Estimates, from a fitted model

# ML-estimated bulk modulus [GPa]; ML-estimated thermal conductivity [W m⁻¹ K⁻¹]; ML-estimated ΔH_f [eV/atom]; ML-estimated modulus of elasticity [GPa]
Er₂GaC: 92, 11.4, -0.63, 131
LiAl(SiS₃)₂: 36.0, 2.17, -1.1, 52
YbPCo: 123, 7.1, -1.1, 161
Cs2Ho6Zr7O24: 152, 1.76, -3.7, 210
Sm₁₀Ti₆Te₂O₂₅: 136, 1.73, -3.5, 167
Cs₃P₁₁ (C2/c, monoclinic): 11.4, 1.75, -0.37, 18.2
Ba₂(HF₂)(AsF₆)F₂: 33.2, 1.02, -3.1, 39.4
SrLi₆I₈: 18.6, 0.60, -1.5, 26.3